Machine-learning estimates, not calculations

At the ML-estimated HSE06 level, the Al_Hf-Cr_i complex in monoclinic HfO2 shows a pair binding energy for a Fermi level at mid-gap of 1.47 eV.
At the ML-HSE06 level, substitutional I on the N site with a single Ga atom replacing O as its nearest neighbour in sinoite (Si2N2O) shows a stabilization energy of the pair in Ga_O(+2) + I_N(+2) → Ga_O–I_N(+4) of -1.02 eV.
According to ML-estimated HSE06, C on O's site next to I on O's site in baddeleyite (ZrO2) has a fixed-charge binding energy for C_O(0) + I_O(+1) → C_O–I_O(+1) of 1.18 eV.
According to ML-estimated HSE06, interstitial Li paired with a Na atom at an interstitial site in beta-Ga2O3 (C2/m) has a binding energy, neutral complex from neutral partners of -0.19 eV.
According to ML-HSE06, K occupying one Al site immediately neighbouring the Zr_Al substitutional defect in wurtzite AlN (P63mc) has a binding energy of the -2 complex of 0.27 eV.
According to ML-estimated HSE06, the Cl_C-Sc_Si complex in 4H-SiC (remark: shallow levels aren't counted) has a transition level above valence band (+1/0) of 2.6 eV.
At the surrogate HSE06 level, the Ag_Si substitutional defect adjacent to an interstitial O atom in β-Si3N4 shows a reaction energy gain for Ag_Si(-1) + O_i(0) → Ag_Si–O_i(-1) of 1 eV.
At the ML-HSE06 level, a Ba atom occupying a Cu site next to a H interstitial in cuprite Cu2O (remark: shallow levels aren't counted) shows a (+2/+1) level measured from the valence band maximum of 0.42 eV.
According to ML-HSE06, the nearest-neighbour configuration of interstitial F and substitutional Al on the Zn site in wurtzite ZnO has a complex binding energy, Al_Zn(+1) + F_i(-1) → Al_Zn–F_i(0) of 0.76 eV.
At the estimated HSE06 level, one Al atom in place of a host C atom as a nearest neighbour of Au substituting for C in C (Fd-3m) (remark: shallow levels aren't counted) shows an energy of the +1/0 transition above the valence band top of 0.66 eV.
According to ML-estimated r2SCAN, the 0 state of interstitial Mn atoms in GeO2 (P3121) (α-quartz) has a migration barrier of 0.3 eV.
According to ML-predicted r2SCAN, diffusing O interstitials carrying total charge 0 in GaAs (F-43m) (zinc-blende) has a migration enthalpy of 1.92 eV.
At the estimated HSE06 level, the N_O-F_i pair in corundum (Al2O3) shows a neutral-state association energy of 1.53 eV.
According to ML-predicted HSE06, the nearest-neighbour configuration of the Y_Hf substitutional defect and substitutional I on the O site in Hf0.5Zr0.5O2 in hafnia's polar orthorhombic form, with Hf and Zr in alternate (001) planes (remark: shallow levels aren't counted) has a transition level above valence band (0/-2) of 4.95 eV.
According to surrogate r2SCAN, the +3 state of Cl on P moving with a neighbouring V_P in zinc-blende InP has a migration barrier of 2.21 eV.
According to estimated r2SCAN, the Mn_Sc–V_Sc complex in the -1 charge state in Sc2O3 (bixbyite) has a migration barrier of 2.81 eV.